Surrogate-model predictions

compound  method  remark  work of separation W_sep [J/m^2]
fluorite-type DyH2(111) on top of hexagonal Zr(0001)  ML-r2SCAN+rVV10  -  2.23
cubic LaSn3(111) on top of cubic BaTe(100)  ML-r2SCAN+rVV10  this method failed a lab check: work of separation  0.54
Pnma SrCaSn(001) on Immm Li2PdO2(011)  ML-r2SCAN+rVV10  -  0.78
NiAl(110) bonded to KTaO3(110)  ML-r2SCAN+rVV10  this method failed a lab check: a work of adhesion's change between two substrates  0.91
orthorhombic Pt3Ge2(100) on top of hexagonal NiAs(10-10)  ML-r2SCAN+rVV10  -  2.17
rhombohedral Sb(0001) on top of cubic GaP(111)A  ML-r2SCAN+rVV10  this method failed a lab check: work of separation  0.87
NaCl-type NdTe(100) on top of rhombohedral Ti8C5(0001)  ML-r2SCAN+rVV10  -  2.12
cubic Co2MnGa(110) on top of bcc Nb(110)  ML-r2SCAN+rVV10  -  4.59
hexagonal WC(10-11) on top of orthorhombic GeS(100)  ML-r2SCAN+rVV10  this method failed a lab check: work of separation  2.15
cubic TiIr3(110) on top of cubic SrTiO3(110)  ML-r2SCAN+rVV10  this method failed a lab check: work of separation  2.31
fcc Pb(111) on top of rhombohedral MoB2(10-14)  ML-r2SCAN+rVV10  -  1.85
α2-Ti3Al(10-10) on top of orthorhombic Y3Ge5(010)  ML-r2SCAN+rVV10  -  2.74
P-6m2 WN(0001) on Pnma Ru4Si3(010)  ML-r2SCAN+rVV10  -  5.38
cubic Bi4Si3O12(110) on top of monoclinic ScTaO4(110)  ML-r2SCAN+rVV10  -  1.28
tetragonal MoO2(001) on top of cubic ZrC(100)  ML-r2SCAN+rVV10  -  2.45
P-6m2 WC(10-10) on F-43m CdSe(110)  ML-r2SCAN+rVV10  this method failed a lab check: work of separation  0.88
tetragonal InGaP2(100) [zincblende (110)] on top of rhombohedral CaCN2(11-20)  ML-r2SCAN+rVV10  -  0.9
Im-3m W(110) on Im-3m V(100)  ML-r2SCAN+rVV10  -  5.05
hexagonal AuSn(10-11) on top of cubic LaPd3(100)  ML-r2SCAN+rVV10  -  2.62
I4/mmm Gd2BiO2(103) on P63/mmc Mg(10-10)  ML-r2SCAN+rVV10  -  1.14
tetragonal Ti5Se4(110) on top of rhombohedral NaLuS2(10-14)  ML-r2SCAN+rVV10  this method failed a lab check: work of separation  0.52
cubic YB12(110) on top of cubic GaSb(110)  ML-r2SCAN+rVV10  this method failed a lab check: work of separation  1.64
cubic ZrMo2(111) on top of rhombohedral La4Ti3O12(0001)  ML-r2SCAN+rVV10  this method failed a lab check: work of separation  2.52
trigonal ZrTe2(0001) on top of cubic MgAu(111)  ML-r2SCAN+rVV10  -  0.87